ML-HSE06 predicts that the (01-1) face of NbTa2LaN6 (P-1, #2) (from the bulk band edges) has an IP of 5.73 eV.

ML-r2SCAN with hybrid band edges gives amorphous Sm2O3 on top of Si3Ge (remark: a learned potential made the glass; this method failed a lab check; 4f levels left out) a CBO (Sm2O3 relative to Si3Ge) of 1.68 eV.

ML-r²SCAN gives a-SiO2/a-HfO2 (oxide layer: 75% Sr + 25% P) (remark: a learned potential made the glass; this method failed a lab check; the HfO2 is largely crystalline) a V_th shift of -0.944 V.

an ML model of a dielectric-dependent hybrid + SOC predicts that the junction between β-Al1.5In0.5O3 and β-Al0.5In0.25Ga1.25O3 on β-Al1.5Ga0.5O3(010) (remark: this method failed a lab check) has a VBO (β-Al1.5In0.5O3 relative to β-Al0.5In0.25Ga1.25O3) of -0.32 eV.

ML-r2SCAN+D3 predicts that amorphous As36S54Se10 (remark: a learned potential made the glass) has an estimated bandgap energy with band tails omitted of 2.01 eV.

ML-r²SCAN predicts that a-SiO2/a-HfO2 (oxide layer: 75% Eu + 25% In) (remark: a learned potential made the glass; this method failed a lab check; the HfO2 is largely crystalline) has a V_th shift of -0.361 V.

ML-r2SCAN+rVV10 gives SrZnO2(001) on CuGaSe2(110) (remark: this method failed a lab check) a work of separation W_sep of 1.10 J/m².

ML-r²SCAN predicts that LaZn2O4 (Pnma) has an elastic shear modulus of 36.8 GPa.